crystal & space group & system & functional & remark & result \\
\hline
amorphous Ge25Sb18Se57 & - & - & ML-r²SCAN+D3 & a learned potential made the glass & formation energy -0.2 eV atom⁻¹ \\
FeHfAl metallic glass (atomic ratio Fe:Hf:Al = 74:13:13) & - & - & ML-r2SCAN & a learned potential made the glass & volumetric mass density 8.4 g/cm³ \\
BaBi$_{6}$O$_{20}$P$_{4}$ & P$\bar{1}$, no. 2 & (021) slab, from the bulk band edges & ML-r2SCAN & - & valence band maximum below the vacuum level 6.7 eV \\
LiO$_{8}$RhSe$_{2}$ & C2/m, no. 12 & - & ML-HSE06 & - & predicted E$_{g}$ 3.1 eV \\
a-GaAgSbTe (atomic ratio Ga:Ag:Sb:Te = 25:14:19:42) & - & - & ML-r²SCAN+rVV10 & a learned potential made the glass & volumetric mass density 6.1 g/cm³ \\
ZrN2O5 & C2/m & - & ML-r²SCAN, quasi-harmonic to first order & - & direction-averaged linear expansion coefficient α$_{L}$(300 K) computed with the r2SCAN functional 19 ×10⁻⁶ K⁻¹ \\
1L MoSe$_{2}$ contacted by RuO$_{2}$(110) & - & - & ML-r²SCAN+rVV10 with HSE06 band edges & this method failed a lab check & n-type Schottky barrier 1.4 eV \\
Sr2ZnS3 & Pnma & Ce on Zn's site & ML-HSE06 & further charges may be stable & charge-state transition level (+1/0) referenced to the VBM 3.1 eV \\